Estimated by a model fitted to DFT

formula; method; remark; work of separation [J/m²]
monoclinic Ir4Si5(001) on top of cubic MgRh2O4(100); ML-r2SCAN+rVV10; this method failed a lab check: work of separation; 4.03
trigonal SrSb2O6(10-12) on top of orthorhombic CaTiO3(010); ML-r2SCAN+rVV10; -; 1.38
C49 ZrSi2(010) on top of hexagonal Mg(10-10); ML-r2SCAN+rVV10; -; 2.11
hexagonal SrPd5(10-10) on top of orthorhombic PdGe(011); ML-r2SCAN+rVV10; -; 3.08
defect chalcopyrite ZnIn2Se4(100) on top of orthorhombic InGaN2(100) [wurtzite (11-20)]; ML-r2SCAN+rVV10; -; 0.63
orthorhombic PtSi(101) on top of WC-type ZrTe(10-11); ML-r2SCAN+rVV10; -; 2.51
cubic Pd3Sn(100) on top of C15 ZrW2(100); ML-r2SCAN+rVV10; -; 5.12
P6/mmm ZrB2(0001) on P6/mmm YCu5(0001); ML-r2SCAN+rVV10; -; 4.35
rhombohedral RbNdO2(0001) on top of tetragonal Li2CN2(101); ML-r2SCAN+rVV10; -; 0.21
I41md NbAs(001) on Pnma Cr3C2(001); ML-r2SCAN+rVV10; -; 4.47
cubic Ir(110) on top of cubic LaMg(110); ML-r2SCAN+rVV10; -; 4.6
P2/c Lu2WO6(101) on R-3m B6As(0001); ML-r2SCAN+rVV10; -; 2.92